formula & space group & system & method & surface energy [J m⁻²] \\
\hline
Sr$_{2}$Ru$_{2}$Te$_{7}$ & Fd$\bar{3}$m, cubic & (111) surface & ML-DFT (r2SCAN) & 0.4 \\
Hf6W3Mo2Re6Zn & R-3m & (10-14) surface & ML-DFT (r2SCAN) & 3.1 \\
Ba2RuF8 & C2/m, No. 12 & (2 0 1) face & ML-r2SCAN+rVV10 & 0.4 \\
Li$_{2}$PdF$_{4}$ & C2/m, monoclinic & (001) surface & ML-r2SCAN+rVV10 & 0.4 \\